| Formula | Space group | Case | Functional | Result |
|---|---|---|---|---|
| Rb₂CuH₃ | Cmce, No. 64 | - | ML-r²SCAN | hole mass 3.5 m_e |
| Ag₄SnPb₃P₄F₁₂I₁₂ | P1, No. 1 | carriers: holes | ML-HSE06 with spin-orbit coupling where it matters, averaged at 300 K, over all directions | mean hole mass in HSE06 0.95 mₑ |
| Ba₂Ni₂BrF₇ | R3̄m, No. 166 | - | ML-r2SCAN+U | hole mass 3.6 m_e |
| RaCu₂O₄ | P2₁/c, No. 14 | - | ML-r²SCAN | hole mass 7.3 m_e |